ML-r²SCAN gives CaLaCo2Au4 (R-3m) a cohesive energy E_c of 4.05 eV per atom. ML-r²SCAN+rVV10 predicts that C17H12BrClAs2O (P-1) has a cohesive energy E_c of 5.02 eV per atom. ML-r²SCAN+rVV10 gives Zr3NbPt3 (C2/m) a cohesive energy E_c of 6.99 eV per atom. ML-r²SCAN predicts that Sr6Hf4V2Sb14Pd3 (P-4m2) has a cohesive energy E_c of 4.01 eV per atom. ML-r²SCAN+rVV10 gives MgGeBi2 (R-3m) a cohesive energy E_c of 2.64 eV per atom. ML-r²SCAN predicts that Ti3O2N2 (Pmmm) has a cohesive energy E_c of 6.63 eV per atom. ML-r²SCAN+rVV10 gives Y10H12F2O6S2 (P21/c) a cohesive energy E_c of 5.35 eV per atom. ML-r²SCAN+rVV10 gives NaTl5Ag4S10 (I-4) a cohesive energy E_c of 3.08 eV per atom. ML-r²SCAN+rVV10 gives BaCaPtGe (R3m) a cohesive energy E_c of 4.42 eV per atom. ML-r²SCAN+rVV10 predicts that Y2Bi4As4Br7Cl7 (P-1) has a cohesive energy E_c of 3.36 eV per atom. ML-r²SCAN gives BaLaGaSi (Amm2) a cohesive energy E_c of 3.97 eV per atom. ML-r²SCAN predicts that Pd2IrCu3 (P4/mmm) has a cohesive energy E_c of 4.50 eV per atom. ML-r²SCAN gives Sr8Pd5Pt (I-4) a cohesive energy E_c of 3.46 eV per atom. ML-r²SCAN predicts that W5Ni4 (R-3) has a cohesive energy E_c of 6.48 eV per atom. ML-r²SCAN predicts that Ca4Mg3In (R-3m) has a cohesive energy E_c of 2.16 eV per atom. ML-r²SCAN gives BeAu12H12 (R-3c) a cohesive energy E_c of 2.83 eV per atom. ML-r²SCAN predicts that Ru3Cu2Sb (P-3m1) has a cohesive energy E_c of 4.72 eV per atom. ML-r²SCAN+rVV10 predicts that Zr3Sc9Ge4N8 (P63/mmc) has a cohesive energy E_c of 6.35 eV per atom. ML-r²SCAN predicts that YbSb2S4 (Pnma) has a cohesive energy E_c of 3.59 eV per atom. ML-r²SCAN predicts that BaPtAgGa (R3m) has a cohesive energy E_c of 3.96 eV per atom. ML-r²SCAN predicts that Sc5C3P (Pnna) has a cohesive energy E_c of 6.02 eV per atom. ML-r²SCAN gives La2Ni3In5 (Cmc21) a cohesive energy E_c of 3.80 eV per atom. ML-r²SCAN gives Ag2IrGa (P2/m) a cohesive energy E_c of 4.00 eV per atom. ML-r²SCAN predicts that BaZnAl2Sn (Imm2) has a cohesive energy E_c of 3.13 eV per atom.